{"formula": "a-Sc–Zn–O–N (40.4 at.% Sc, 2.1 at.% Zn, 47.2 at.% O and 10.4 at.% N)", "xc": "ML-r2SCAN with HSE06's shift", "remark": "a learned potential made the glass; this method failed a lab check", "estimated E_Tauc [eV]": 3.87}
{"formula": "AlGaSb (Al fraction 0.875)/In0.4375Al0.5625As0.6875Sb0.3125 heterojunction on a (001) InP substrate", "xc": "ML-HSE06 + SOC", "remark": "this method failed a lab check", "ΔEc (second layer relative to the first layer) [eV]": -0.20}
{"formula": "amorphous W37Sn36Si27 oxide", "xc": "ML-r2SCAN+rVV10", "remark": "a learned potential made the glass", "formation energy E_f [eV per atom]": -2.20}
{"formula": "AgCoSe2", "sg": "Cm", "case": "(010) surface", "xc": "ML-RPBE", "RPBE-calculated adsorption energy E_ads for CO [eV]": -0.72}
{"formula": "tetragonal strontium peroxide (SrO2)", "sg": "I4/mmm, No. 139", "case": "neutral missing O atom (VO), oxygen-rich environment", "xc": "ML-r2SCAN", "defect formation enthalpy ΔHf [eV]": 0.57}
{"formula": "tetragonal Ga2Sc8Ca2Ge2As4O3", "sg": "I4/mmm, No. 139", "xc": "ML-r2SCAN+rVV10", "G [GPa]": 56}
{"formula": "hexagonal CaSr2Si6(21-30) surface", "sg": "P6/mmm, No. 191", "xc": "ML-r2SCAN", "surface energy σ [J m⁻²]": 0.50}
{"formula": "Ca0.5Pb0.5SnO3/SrSnO3 on SrHf0.75Sn0.25O3(001)", "xc": "an ML model of a dielectric-dependent hybrid + SOC", "remark": "this method failed a lab check", "ΔEv (first layer relative to the second layer) [eV]": 1.25}
{"formula": "SiGe (Ge fraction 0.84375)/SiGe (Ge fraction 0.6875) heterojunction on a (001) Si0.75Ge0.25 substrate", "xc": "ML-HSE06 + SOC", "remark": "this method failed a lab check", "ΔEv (first layer relative to the second layer) [eV]": 0.16}
{"formula": "amorphous Ni82Sr18 oxide", "xc": "ML-r2SCAN", "remark": "a learned potential made the glass", "low-frequency dielectric constant": 12.5}
{"formula": "BaHfInPd", "sg": "Pnma", "case": "(201) surface", "xc": "ML-r2SCAN", "WF [eV]": 3.02}
{"formula": "Br in Cu at 650 K", "xc": "ML-r2SCAN", "ΔG_seg at grain boundaries [eV]": -1.13}
{"formula": "triclinic Cu2NpCeSr4S10", "sg": "P-1, No. 2", "xc": "ML-r2SCAN+rVV10", "conduction-band effective mass [m₀]": 15.2}
{"formula": "Ba0.5Ca0.5Hf0.25Ti0.75O3/CaHfO3 on BaTi0.5Ge0.5O3(001)", "xc": "an ML model of a dielectric-dependent hybrid + SOC", "remark": "this method failed a lab check", "ΔEc (second layer relative to the first layer) [eV]": 2.68}
{"formula": "monoclinic InRe36Si17C18(110) surface", "sg": "Cm, No. 8", "xc": "ML-r2SCAN", "surface energy σ [J m⁻²]": 2.60}
{"formula": "a-Ta17.2B8.3Al6La1.7O66.9", "xc": "ML-r2SCAN+rVV10", "remark": "a learned potential made the glass", "mass density ρm [g cm⁻³]": 5.82}